Estimates for ideal, clean interfaces

With ML-estimated r2SCAN+rVV10, we obtain for a film of NiMnSb (100) on lithium (110) an ideal work of separation (W$_{sep}$) of 2.15 J/m².
With ML-estimated r2SCAN+rVV10, we obtain for a film of cobalt distannide (100) on NbRh$_{3}$ (111) an ideal work of separation (W$_{sep}$) of 2.82 J/m².